Machine-learning estimates, not calculations

{"formula": "cubic NiAl(111)/A15 W(111) junction", "xc": "estimated r2SCAN+rVV10", "work of separation W_sep [J/m²]": 5.82}
{"formula": "Amm2 BaTiO3(010) on Fm-3m NaCl(110)", "xc": "estimated r2SCAN+rVV10", "work of separation W_sep [J/m²]": 0.95}
{"formula": "trigonal SrMg2Sb2(0001)/α-Li2O(111) junction", "xc": "estimated r2SCAN+rVV10", "work of separation W_sep [J/m²]": 0.6}
{"formula": "RuAl(110) on TiSi-ended Ti5Si3(0001) (Mn5Si3 structure)", "xc": "estimated r2SCAN+rVV10", "remark": "this method has passed no lab check, and failed one on pairs that react", "work of separation W_sep [J/m²]": 4.21}
{"formula": "cubic Fe(111)/cubic PbS(111) junction", "xc": "estimated r2SCAN+rVV10", "remark": "this method failed a lab check: work of separation", "work of separation W_sep [J/m²]": 1.79}
{"formula": "P63/mmc Co(0001) on Pmmn Cu3Al(001)", "xc": "estimated r2SCAN+rVV10", "work of separation W_sep [J/m²]": 3.77}
{"formula": "Cmcm Nb2B3(010) on Fd-3m Si(110)", "xc": "estimated r2SCAN+rVV10", "remark": "this method failed a lab check: work of separation", "work of separation W_sep [J/m²]": 3.78}
{"formula": "body-centered cubic K(100)/orthorhombic GeS(001) junction", "xc": "estimated r2SCAN+rVV10", "remark": "this method failed a lab check: work of separation", "work of separation W_sep [J/m²]": 0.79}